Calculated results with some random noise added

## BN (space group F-43m), S on N's site next to a vacancy of N
approximate HSE06 results
remark: S_N–v_N can rearrange into a lower defect; v_N can rearrange into a lower defect
energy released by the reaction S_N(+1) + v_N(+1) → S_N–v_N(+2): 0.07 eV

## hexagonal La2O3, H_i-H_i pair
approximate HSE06 results
charge-neutral pair binding energy: 3.32 eV